Machine-learning estimates, not calculations

Task: estimate the estimated r2SCAN+rVV10 result for orthorhombic CaAg(010)/cubic Mg2Sn(111) (remark: this method failed a lab check: work of separation).
Answer: ideal work of separation 1.1 J/m²

Task: estimate the estimated r2SCAN+rVV10 result for hexagonal Ni3N(10-11)/hexagonal Ti2AlC(0001).
Answer: ideal work of separation 4.7 J/m²

Task: estimate the estimated r2SCAN+rVV10 result for fcc Pt(100)/half-Heusler VFeSb(100) (remark: this method failed a lab check: work of separation).
Answer: ideal work of separation 4.2 J/m²

Task: estimate the estimated r2SCAN+rVV10 result for P63/mmc Tm(0001) on Cmcm TiSi2(010).
Answer: ideal work of separation 3.7 J/m²

Q: What does estimated r2SCAN+rVV10 give for α-V3S(110)/tetragonal MnF2(110) (remark: this method failed a lab check: work of separation)?
A: The ideal work of separation is 1.5 J/m².

Task: estimate the estimated r2SCAN+rVV10 result for P6/mmm YSi2(11-20) on I-42d SiO2(001) (remark: this method failed a lab check: work of separation).
Answer: ideal work of separation 1.6 J/m²

Task: estimate the estimated r2SCAN+rVV10 result for L21 Co2FeAl(110)/monoclinic BiO2(100) (remark: this method failed a lab check: work of separation).
Answer: ideal work of separation 0.8 J/m²

Q: What does estimated r2SCAN+rVV10 give for trigonal HfTe2(0001)/monoclinic ZnWO4(110) (remark: this method failed a lab check: work of separation)?
A: The ideal work of separation is 0.4 J/m².

Q: What does estimated r2SCAN+rVV10 give for F-43m AlSb(110) on Pnma SrY2O4(100)?
A: The ideal work of separation is 0.9 J/m².

Task: estimate the estimated r2SCAN+rVV10 result for Pm-3m SmRh(110) on R3m GeTe(11-20) (remark: this method failed a lab check: work of separation).
Answer: ideal work of separation 1.8 J/m²

Q: What does estimated r2SCAN+rVV10 give for rock-salt LaBi(100)/cubic Bi4Si3O12(100) (remark: this method failed a lab check: work of separation)?
A: The ideal work of separation is 1.6 J/m².

Task: estimate the estimated r2SCAN+rVV10 result for I-4 InPS4(100) on F-43m InP(100).
Answer: ideal work of separation 1.3 J/m²